Estimates, from a fitted model

For each compound: ML-estimated static dielectric constant; ML-estimated atomic volume [Å³]; ML-estimated Debye θ [K]; ML-estimated band gap [electron volts]; ML-estimated high-frequency dielectric constant
K3ClO5 | 6.5 16.93 266 6.08 2.21
FeCeO3 (No. 167) | 29 11.95 438 1.61 6.1
MgK2O2 | 9 17.09 392 4.31 2.69
dimagnesium carbide (Mg2C) | 15 13.51 795 1.62 7.7
NdGeTaS6 | 21 22.3 261 1.77 7.5
Ta2Sr2Si4O15 | 11 13.45 465 5.24 3.08
Mg9Ta4SiSnO23 | 15 10.94 536 5.06 3.45
NbHfSmO6 | 26 12.75 435 4.02 4.62